Approximate values: calculated results with some random noise added.

The approximate r2SCAN with HSE06 band edges value of the hole barrier height for a film of PtIn2 on β-Ga2O3(-201) (remark: this method failed its lab check) is about 3.3 eV.
Approximate DFT-HSE06 E_bind (positive if bound) for C_{Al} (q = +1) + Ti_{Al} (q = +1) → (C_{Al}–Ti_{Al}) (q = +2) for the Ti_{Al}-C_{Al} complex in α-aluminium oxide: about 0.26 eV.
[approximate r2SCAN+rVV10 with HSE06 band edges] The Ev(bottom layer) - Ev(top layer) for 1L-HfSeS/1L-MoSi2N4 (remark: this method failed a lab check: barrier for holes) is 0.29 eV.
Result for the cubic Nb3Au(110)/rhombohedral LaAlO3(11-20) interface (remark: this method failed a lab check: a barrier's change between two metals on one substrate), approximate r2SCAN+rVV10 with HSE06 band edges level, electron barrier height: about 0.54 eV.
Evaluating the electron SBH shift for substitutional P on Si site 4 (1 Ti and 4 Si neighbors) in layer 2 of the a-Ti0.33Si0.67/Si interface (sample 2) with approximate r2SCAN (VASP, relaxed, cells: 2) gives -0.2 eV.
At the approximate PBE0 level, the triple donor level (+3/+2) above Ev for the V_{Ga}-Hf_{In} complex in monoclinic indium gallium zinc oxide (P2/m, monoclinic, alloy in an ordered configuration) (remark: Hf_In–v_Ga(+3) can rearrange into a lower defect; the host may rearrange around Hf_In–v_Ga(+3); Hf_In–v_Ga(+2) can rearrange into a lower defect; the host may rearrange around Hf_In–v_Ga(+2); Hf_In–v_Ga can rearrange into a lower defect) is 0.80 eV.
